Rough figures, taken from calculations and perturbed at random

Formula	Case	Method	Transition level ε(0/1-) measured from the VBM [eV]
fluorite CaF₂	Na incorporated on the Ca sublattice (Na_Ca)	approximate hybrid DFT (HSE06)	1.06